Surrogate-model predictions

With ML-predicted r2SCAN+rVV10, we obtain for Pnma PtGe(001) on Fd-3m C(110) (remark: this method failed a lab check: work of separation) a work of separation of 2.88 J/m². Calculations on TaMoN (001) (P4/nmm)/ZnS (110) (F-43m) with ML-predicted r2SCAN+rVV10 (remark: this method failed a lab check: work of separation) yield a work of separation of 0.71 J/m². With ML-predicted r2SCAN+rVV10, we obtain for NiAs (10-11) (P63/mmc)/Pt2Ge3 (100) (Pnma) a work of separation of 2.3 J/m². With ML-predicted r2SCAN+rVV10, we obtain for I4/mmm Pt2Si(112) on C2/m Ga4GeO8(001) (remark: this method failed a lab check: work of separation) a work of separation of 1.29 J/m². Calculations on P4/nmm ZrSiSe(001) on P-43m Cu3TaSe4(100) with ML-predicted r2SCAN+rVV10 (remark: this method failed a lab check: work of separation) yield a work of separation of 0.47 J/m². Calculations on CoS2 (100) (Pa-3)/Ba3GeO (010) (Pnma) with ML-predicted r2SCAN+rVV10 (remark: this method failed a lab check: work of separation) yield a work of separation of 1.18 J/m². Calculations on Cu(001) on C(001) (diamond structure) with ML-predicted r2SCAN+rVV10 (remark: this method failed its lab check) yield a work of separation of 2.62 J/m². With ML-predicted r2SCAN+rVV10, we obtain for P63/mmc Zr(0001) on P4/mmm CuAu(101) a work of separation of 3.68 J/m². Calculations on Al (100) (Fm-3m)/CaSO4 (010) (Cmcm) with ML-predicted r2SCAN+rVV10 (remark: this method failed a lab check: work of separation) yield a work of separation of 0.25 J/m². With ML-predicted r2SCAN+rVV10, we obtain for ZnIn2Te4 (100) (I-4)/MgSe (100) (Fm-3m) a work of separation of 0.18 J/m². Calculations on Fm-3m PbSe(100) on F-43m SiC(110) with ML-predicted r2SCAN+rVV10 yield a work of separation of 1.6 J/m². With ML-predicted r2SCAN+rVV10, we obtain for Y5Si3 (0001) (P63/mcm)/Ag (111) (Fm-3m) a work of separation of 1.79 J/m². With ML-predicted r2SCAN+rVV10, we obtain for Fm-3m Co2MnGa(111) on P4/mmm NbRu(101) a work of separation of 4.71 J/m². Calculations on Nb5Ge3 (211) (I4/mcm)/BaWO4 (101) (I41/a) with ML-predicted r2SCAN+rVV10 (remark: this method failed a lab check: work of separation) yield a work of separation of 0.91 J/m². Calculations on NbN (10-10) (P-6m2)/NbBO4 (110) (I41/amd) with ML-predicted r2SCAN+rVV10 (remark: this method failed a lab check: work of separation) yield a work of separation of 0.74 J/m². Calculations on NdZn (110) (Pm-3m)/Sn (110) (I41/amd) with ML-predicted r2SCAN+rVV10 yield a work of separation of 1.91 J/m².